Approximate values: calculated results with some random noise added.

In the case of a complex of La substituting for Zr and La substituting for Zr (La_Zr–La_Zr) in zircon-type O4SiZr, the metastable charge-state transition level (+1/0) referenced to the VBM from approximate r²SCAN is about 0.0 eV.
Evaluating the metastable charge-state transition level (+2/+1) referenced to the VBM for a complex of B substituting for Si and a N vacancy (B_Si–V_N) in beta-N4Si3 (P63/m, No. 176) with approximate HSE gives about 2.1 eV.
Property: metastable charge-state transition level (-1/-2) referenced to the VBM; system: C substituting for Si (C_Si) in beta-N4Si3 (P63/m, No. 176); approximate PBE0 value: 4.46 eV.
According to approximate HSE, the metastable charge-state transition level (-1/-2) referenced to the VBM for a complex of Al substituting for Hf and an interstitial Cu atom (Al_Hf–Cu_i) in monoclinic HfO2 (P21/c, No. 14) equals about 5.05 eV.
The approximate r²SCAN value of the metastable charge-state transition level (+3/+2) referenced to the VBM for an oxygen divacancy (V_O–V_O) in wurtzite OZn (P63mc, No. 186) is about -0.5 eV.
With approximate HSE, the metastable charge-state transition level (+1/0) referenced to the VBM for S on N's site next to S on N's site in BN (F-43m) is about 4.6 eV.
Density functional theory with approximate HSE puts the metastable charge-state transition level (0/-1) referenced to the VBM for a complex of Ga substituting for Al and Ga substituting for Al (Ga_Al–Ga_Al) in sapphire (Al2O3) at 8.09 eV.
For a complex of Sn substituting for Ga and a Ga vacancy (Sn_Ga–V_Ga) in beta-Ga2O3 (remark: Sn_Ga–v_Ga can rearrange into a lower defect), we find the approximate r²SCAN metastable charge-state transition level (0/-1) referenced to the VBM to be about 0.91 eV.
Approximate HSE metastable charge-state transition level (+3/+2) referenced to the VBM for a complex of an O vacancy and an interstitial H atom (V_O–H_i) in tetragonal O4SiZr (I41/amd, No. 141): 3.8 eV.
Within approximate r²SCAN, the metastable charge-state transition level (0/-1) referenced to the VBM for a complex of Ge substituting for Al and a N vacancy (Ge_Al–V_N) in wurtzite AlN comes to about 3.5 eV.
Based on approximate HSE, the metastable charge-state transition level (-1/-2) referenced to the VBM for As on Si's site next to a vacancy of Si in alpha-quartz SiO2 (P3221) (remark: As_Si–v_Si(-1) has rearranged away from the named sites; the host may rearrange around As_Si–v_Si(-1)) is estimated at 5.81 eV.
